Output of a DFT surrogate for real and hypothetical materials

ML-r2SCAN with HSE06's shift predicts that Si₀.₇Al₀.₁₉Sr₀.₁₁O₀.₇₁₈N₀.₇₁₈ glass (remark: a learned potential made the glass; this method failed a lab check) has a predicted Tauc band gap of 5.05 eV.

ML-r2SCAN with HSE06's shift predicts that amorphous Cr49B26Si25 oxide (remark: a learned potential made the glass; this method failed a lab check) has a predicted Tauc band gap of 4.07 eV.

ML-r2SCAN with HSE06's shift gives amorphous P49S43Al8 oxide (remark: a learned potential made the glass; this method failed a lab check) a predicted Tauc band gap of 7.00 eV.

ML-r2SCAN with HSE06's shift predicts that Se₅₀Ge₃₀S₂₀ glass (remark: a learned potential made the glass; this method failed a lab check) has a predicted Tauc band gap of 1.79 eV.

ML-r2SCAN with HSE06's shift gives amorphous Ga21Ge6As8Se65 (remark: a learned potential made the glass; this method failed a lab check) a predicted Tauc band gap of 1.56 eV.

ML-r2SCAN with HSE06's shift gives (Y₂O₃)₀.₇₈(TiO₂)₀.₁₆₅(La₂O₃)₀.₀₅₅ glass (remark: a learned potential made the glass; this method failed a lab check) a predicted Tauc band gap of 4.66 eV.

ML-r2SCAN with HSE06's shift predicts that (SiO₂)₀.₄₆(ZrO₂)₀.₃₈(GeO₂)₀.₁₆ glass (remark: a learned potential made the glass; this method failed a lab check) has a predicted Tauc band gap of 5.70 eV.

ML-r2SCAN with HSE06's shift predicts that Se₄₅S₅₅ glass (at.%) (remark: a learned potential made the glass; this method failed a lab check) has a predicted Tauc band gap of 1.91 eV.

ML-r2SCAN with HSE06's shift predicts that (ZrO₂)₀.₆₇₁(Sc₂O₃)₀.₂₂(SiO₂)₀.₁₁ glass (remark: a learned potential made the glass; this method failed a lab check) has a predicted Tauc band gap of 5.25 eV.

ML-r2SCAN with HSE06's shift predicts that In₁₂As₂₇Se₆₁ glass (at.%) (remark: a learned potential made the glass; this method failed a lab check) has a predicted Tauc band gap of 1.50 eV.

ML-r2SCAN with HSE06's shift predicts that amorphous As85La15 oxide (remark: a learned potential made the glass; this method failed a lab check) has a predicted Tauc band gap of 4.62 eV.

ML-r2SCAN with HSE06's shift gives amorphous Zn59Ta35Ti6 oxide (remark: a learned potential made the glass; this method failed a lab check) a predicted Tauc band gap of 4.32 eV.